formula, space group, system, functional, remark, result
IrY₃O, "Cmcm, No. 63", -, ML-r2SCAN+rVV10, -, shear modulus 41 GPa
a-SiO₂/a-HfO₂ (oxide layer: 75% Zr + 25% Ge), -, -, ML-r2SCAN, a learned potential made the glass; this method failed a lab check; the HfO2 is largely crystalline, threshold voltage shift ΔV_th -0.09 V
Cs2Al(SO4)2·6H2O, P21/c, -, ML-HSE06, -, estimated E_gap 6.6 eV
Fm-3m NiSi2(111) on Pmc21 AlGaN2(100) [wurtzite (11-20)], -, -, ML-r2SCAN+rVV10, this method failed a lab check, interfacial work of separation 2.2 J/m^2
Nb₂Ti₂C₃, "C2/m, No. 12", -, ML-r2SCAN, -, shear modulus 148 GPa
Ag₂CaS₂(01-12) surface, "P-3m1, No. 164", -, ML-r2SCAN, -, surface formation energy 0.5 J/m^2
CuV₃Nb₈Si₈(10-10) surface, "P-6, No. 174", -, ML-r2SCAN, -, r²SCAN adsorption energy of NH₂ -1.5 eV
In₄₀Al₅Te₅₅ glass, -, -, ML-r2SCAN+rVV10, a learned potential made the glass, mass per unit volume 5.6 g/cc
AlIn₃O₆(01-12) surface, "R3m, No. 160", -, ML-r2SCAN, -, H adsorption energy (r2SCAN) -0.7 eV
NaCa4Co8GaGe7, I4mm, (112) surface, ML-r2SCAN+rVV10, -, surface formation energy 1.2 J/m^2
ZnSe (110) (F-43m)/Cu₂O (111) (Pn-3m) stack, -, -, ML-r2SCAN+rVV10 with HSE06 band edges, -, valence band offset E_v(ZnSe) − E_v(Cu₂O) -0.5 eV
GdNiO(AsO4), P-1, "(01-1) surface, from the bulk band edges", ML-r2SCAN+U, -, ionization potential 7.2 eV
GaSb/In0.4375Al0.5625As0.4375Sb0.5625 on GaSb(001), -, -, ML-HSE06 + spin-orbit coupling, this method failed a lab check, valence band offset E_v(GaSb) − E_v(In₀.₄₃₇₅Al₀.₅₆₂₅As₀.₄₃₇₅Sb₀.₅₆₂₅) 0.5 eV
Sc₂LaH₃Se₆, "Ama2, No. 40", -, ML-HSE06, -, estimated E_gap 2.0 eV
CuMgZnAlSe4, I-4, "Cu and Mg on each other's sites, charge: 0", ML-r2SCAN, -, energy cost of swapping two nearby atoms 0.2 eV
FeRbAs₂O₇, "P2₁/c, No. 14", 300 K, ML-r2SCAN+U, -, isotope-pure lattice thermal conductivity (LTC) 1.5 W/(m K)
monolayer SnS on Mg(10-10), -, -, ML-r2SCAN+rVV10, -, unrelaxed separation energy per unit area 0.7 J/m^2
Ba₇B₄S₁₂O, "C2/m, No. 12", -, ML-r2SCAN+rVV10, -, hole effective mass 3.2 m_e
glassy La₅₆Zn₃₇Co₇, -, -, ML-r2SCAN, a learned potential made the glass, formation energy relative to the pure elements -0.1 eV/atom
49.7ZnO·20.3Ta₂O₅·10.5In₂O₃·19.6SnO₂ glass, -, -, ML-r2SCAN+rVV10, a learned potential made the glass, formation energy relative to the pure elements -2.2 eV/atom
Mo₁₂VIn₁₁O₄₈, "Cmmm, No. 65", -, ML-HSE06, -, formation energy per atom -1.8 eV/atom
Al₂La₁₀N₅, "P4/mmm, No. 123", -, ML-PBEsol, -, shear modulus 41 GPa
Pb (100)–1L-ZrNCl interface, -, -, ML-r2SCAN+rVV10 with HSE06 band edges, this method failed a lab check, electron injection barrier 0.2 eV
Y₃SbTe₂, "Cmcm, No. 63", -, ML-r2SCAN+rVV10, -, incompressibility 66 GPa
H5C7NO5F2, P21/c, -, ML-r2SCAN, -, incompressibility 13 GPa
AlAs0.1875Sb0.8125/In0.625Al0.1875Ga0.1875As0.4375Sb0.5625 on GaSb(001), -, -, ML-HSE06 + spin-orbit coupling, this method failed a lab check, conduction band offset E_c(In₀.₆₂₅Al₀.₁₈₇₅Ga₀.₁₈₇₅As₀.₄₃₇₅Sb₀.₅₆₂₅) − E_c(AlAs₀.₁₈₇₅Sb₀.₈₁₂₅) -0.7 eV
PbO (100) (Pbcm) deposited on TmNiSb (110) (F-43m), -, -, ML-r2SCAN+rVV10, this method failed a lab check, interfacial work of separation 0.6 J/m^2
CdZn₂S₃, "Cc, No. 9", "Cd hopping between interstitial positions, ion charge: 2, path: the easiest", ML-r2SCAN+rVV10 on a learned potential's paths, -, diffusion energy barrier 0.5 eV
Mo/CdZnTe₂ (001), -, -, ML-r2SCAN with HSE06 band edges, this method failed a lab check, electron injection barrier 0.9 eV
95.3WO₃·4.7Al₂O₃ glass, -, -, ML-r2SCAN, a learned potential made the glass, static dielectric constant ε_0 10
P₂Si₂O₇(10-2) surface, "P2₁/c, No. 14", -, ML-r2SCAN, -, ionization potential 7.0 eV
53.8B₂O₃·24.6MgO·21.5SiO₂ glass, -, -, ML-r2SCAN with HSE06's shift, a learned potential made the glass; this method failed a lab check, estimated Tauc-plot optical bandgap 7.3 eV